At the ML-r²SCAN with HSE06's shift level, glassy 49.4SiO2–20.5Ta2O5–30.1CaO (mol%) (remark: a learned potential made the glass; this method failed a lab check) shows an estimated Tauc gap of 5.21 eV. According to ML-r²SCAN with HSE06's shift, glassy Si44In56 (remark: a learned potential made the glass; this method failed a lab check) has an estimated Tauc gap of 0.69 eV. At the ML-r²SCAN with HSE06's shift level, glassy 50Al2O3–38.7HfO2–11.3B2O3 (mol%) (remark: a learned potential made the glass; this method failed a lab check) shows an estimated Tauc gap of 5.97 eV. According to ML-r²SCAN with HSE06's shift, glassy 64ZrO2–36TeO2 (mol%) (remark: a learned potential made the glass; this method failed a lab check) has an estimated Tauc gap of 4.02 eV. According to ML-r²SCAN with HSE06's shift, glassy Si0.54Al0.46O0.725N0.697 (remark: a learned potential made the glass; this method failed a lab check) has an estimated Tauc gap of 5.06 eV. According to ML-r²SCAN with HSE06's shift, amorphous As31Ge9Se60 (remark: a learned potential made the glass; this method failed a lab check) has an estimated Tauc gap of 1.64 eV. At the ML-r²SCAN with HSE06's shift level, amorphous Sb37Ge13Te50 (remark: a learned potential made the glass; this method failed a lab check) shows an estimated Tauc gap of 0.51 eV. At the ML-r²SCAN with HSE06's shift level, glassy Ag43Se57 (remark: a learned potential made the glass; this method failed a lab check) shows an estimated Tauc gap of 0.81 eV. At the ML-r²SCAN with HSE06's shift level, glassy 44TiO2–35ZrO2–21TeO2 (mol%) (remark: a learned potential made the glass; this method failed a lab check) shows an estimated Tauc gap of 3.92 eV. At the ML-r²SCAN with HSE06's shift level, amorphous Sb33Ta11Te34S22 (remark: a learned potential made the glass; this method failed a lab check) shows an estimated Tauc gap of 0.91 eV. According to ML-r²SCAN with HSE06's shift, glassy Sb21Te34Se45 (remark: a learned potential made the glass; this method failed a lab check) has an estimated Tauc gap of 0.81 eV. According to ML-r²SCAN with HSE06's shift, amorphous Ge85Y15 oxide (remark: a learned potential made the glass; this method failed a lab check) has an estimated Tauc gap of 4.61 eV. At the ML-r²SCAN with HSE06's shift level, glassy 67.5SiO2–13.9Ta2O5–9.9Nb2O5–8.6Ga2O3 (mol%) (remark: a learned potential made the glass; this method failed a lab check) shows an estimated Tauc gap of 4.73 eV. According to ML-r²SCAN with HSE06's shift, amorphous Sc50Ti50 oxide (remark: a learned potential made the glass; this method failed a lab check) has an estimated Tauc gap of 4.29 eV. According to ML-r²SCAN with HSE06's shift, glassy 54.5SiO2–31.8ZrO2–13.6B2O3 (mol%) (remark: a learned potential made the glass; this method failed a lab check) has an estimated Tauc gap of 5.83 eV. At the ML-r²SCAN with HSE06's shift level, glassy 39.8TiO2–29.3ZrO2–26.2TeO2–4.7Y2O3 (mol%) (remark: a learned potential made the glass; this method failed a lab check) shows an estimated Tauc gap of 3.92 eV.